Rough figures, taken from calculations and perturbed at random.

Approximate DFT (r2SCAN) puts the binding energy (positive if they attract) (Zn_Ga(-1) + v_N(+1) → Zn_Ga–v_N(0)) for Zn on Ga's site next to a vacancy of N in wurtzite GaN (P63mc) at 0.99 eV.
Evaluating the top of the highest hop in which the guest moves for diffusion of the Si$_{\mathrm{W}}$-V$_{\mathrm{W}}$ complex in W (Im$\bar{3}$m, bcc) with approximate DFT (r2SCAN) gives 0.78 eV.
For the binding energy (positive if they attract) (N_O(+2) + Si_Hf(0) → N_O–Si_Hf(+2)) for N on O's site next to Si on Hf's site in HfZrO4 (Pc, an ordered alloy), the approximate PBE0 value is 1.67 eV.
The short answer is that the approximate DFT (r2SCAN) lowest energy found relative to the nearest pair (charge +4, 4.24 Å apart) for a vacancy of O next to a vacancy of O in cubic Y2O3 (Ia-3) is -0.5 eV.
The approximate r2SCAN+rVV10 with HSE06 band edges value of the hole barrier from the lower sheet into the upper for gallium selenide/ZnPS$_{3}$ bilayer (remark: this method failed a lab check: barrier for holes) is about -0.3 eV.
